Values estimated by a neural network for possibly hypothetical materials (not simulated directly)

Ag2 S4 Zn3 [R-3m]; ML-r2SCAN+rVV10; phonon free energy Fph(1000 K) -423 meV per atom